{"compound": "cubic Co(100) on tetragonal Ca4P2O(001)", "method": "ML-r²SCAN+rVV10 with HSE06 band edges", "remark": "this method failed a lab check", "n-type barrier height [eV]": 0.19}
{"compound": "hexagonal Ti5Si3(10-10) on orthorhombic GeSe(100)", "method": "ML-r²SCAN+rVV10 with HSE06 band edges", "remark": "this method failed a lab check", "n-type barrier height [eV]": 0.28}
{"compound": "Fm-3m Cu(111) on P21/m TiS3(001)", "method": "ML-r²SCAN+rVV10 with HSE06 band edges", "remark": "this method failed a lab check", "n-type barrier height [eV]": 0.22}
{"compound": "tetragonal HfH2(101) on tetragonal Zr3GeO8(001)", "method": "ML-r²SCAN+rVV10 with HSE06 band edges", "remark": "this method failed a lab check", "n-type barrier height [eV]": 1.29}
{"compound": "Pnma PtSi(100) on Fmmm Cs2P3(111), fit 2", "method": "ML-r²SCAN+rVV10 with HSE06 band edges", "remark": "this method failed a lab check", "n-type barrier height [eV]": 0.99}
{"compound": "rhombohedral LiPb(11-20) on orthorhombic NdBO3(101)", "method": "ML-r²SCAN+rVV10 with HSE06 band edges", "remark": "this method failed a lab check; 4f levels left out", "n-type barrier height [eV]": 1.96}
{"compound": "Im-3m Nb(100) on Pna21 CdP2(010)", "method": "ML-r²SCAN+rVV10 with HSE06 band edges", "remark": "this method failed a lab check", "n-type barrier height [eV]": 1.15}
{"compound": "cubic Au(111) on orthorhombic BaMgF4(010)", "method": "ML-r²SCAN+rVV10 with HSE06 band edges", "remark": "this method failed a lab check", "n-type barrier height [eV]": 4.18}